Estimates, from a fitted model

# ML-estimated Debye temperature [K]; ML-estimated total thermal conductivity [W/(m K)]; ML-estimated bulk modulus [GPa]; ML-estimated melting point [kelvin]; ML-estimated rigidity modulus [GPa]
Dy$_{2}$Si$_{5}$Ir$_{3}$ = 331 9.4 174 2082 72
Ta$_{0.97}$Hf$_{0.03}$ = 258 43.7 197 3150 70
ZrRuP$_{0.2}$As$_{0.8}$ = 316 5.4 186 2105 87
HgSc2S4 = 255 2.05 83 1628 26.3
V$_{0.1}$Pt$_{0.9}$ = 258 29.6 268 1759 84
Ni$_{4}$TaTl = 301 12.2 188 1470 70
Fe$_{0.8}$Ge$_{3.2}$ = 370 9.6 107 892 61
Zr(MoS$_{4}$)$_{2}$ (P2$_{1}$3) = 242 2.10 28.0 1133 15.0
Fe$_{6}$Mo$_{6}$C = 464 7.2 260 1778 107
Nb$_{20.38}$Ta$_{0.02}$Ru$_{5.7}$Ge$_{3.9}$ = 410 13.9 222 2191 99
MnInRh2 = 287 28.2 167 1726 63
HfTiW = 238 22.5 148 2170 52
LaSiPd$_{2}$ = 224 12.9 99 1588 28.6
Hf$_{3}$GaTeN = 269 3.51 143 2068 74
Ca$_{2}$Ni$_{12}$As$_{7}$ = 345 7.6 139 1403 57
Hg$_{0.3}$Li$_{2.7}$In = 253 30.8 29.4 774 17.3